These notes report only estimates from a machine-learned model of what the named methods would give, not calculations or measurements. Some random noise has been added.

Here the segregation energy per dopant atom for an interstitial Li atom at the Si(001) face beneath a layer of RhGe (MnP type) (remark: an idealized interface) is given by surrogate r2SCAN as -0.8 eV.
For the N monovacancy as a nearest neighbour of the Co interstitial in bulk hexagonal BN, the binding energy (energy released when two neutral defects form a neutral pair) expected from surrogate HSE06 is 5.2 eV.
Estimated segregation energy (negative when the best interface site is more stable than a site inside the semiconductor) for Al at an interstitial site at the interface of LaGe on SiGe(001) (remark: an idealized interface) (surrogate r2SCAN): about -2.94 eV.
Surrogate HSE06 pair binding energy (neutral charge states, negative if unbound) for substitutional C on the Si site and the Ni interstitial in adjacent positions in the silicon lattice: about 0.0 eV.
For Ti-ended 211 MAX-type Ti2AlN(0001) coated with Mg(0001), with N at 0.42 monolayer coverage at the boundary (remark: this method has passed no lab check, and failed one on pairs that react), we find the surrogate r2SCAN+rVV10 relaxed separation work to be about 2.5 J/m².
Q: What is the surrogate HSE06 complex binding energy (sum of the two neutral formation energies minus that of the neutral pair) for the nearest-neighbour configuration of one Ti atom in an interstitial position and Be occupying one Si site in silicon? A: 2.38 eV.
With the surrogate HSE06 functional, the pair binding energy (neutral charge states, negative if unbound) for an interstitial Cl atom and the P-on-O substitution side by side in rock-salt MgO works out to 0.91 eV.
Here the relaxed adhesion energy (work per area to split the interface, minimized over which surface keeps the impurity) for TaN(001) (rock salt structure) covered first with 10.4 Cr atoms per square nanometre and then with Cu(001) (remark: this method has passed no lab check, and failed one on pairs that react) is given by surrogate r2SCAN+rVV10 as 4.0 J/m².
The surrogate r2SCAN+rVV10 data give the work of separation (relaxed, with the impurity staying on whichever surface gives the lower energy) for the In(101)/N-ended TaN(0001) (tungsten carbide structure) boundary decorated with F at 3/4 monolayer coverage (remark: this method has passed no lab check, and failed one on pairs that react) as 2.1 J/m².
Here the cumulative binding energy for the dopant-decorated vacancy C2V in Ge (Fd-3m) (remark: all defects neutral) is given by surrogate HSE06 as 0.4 eV.
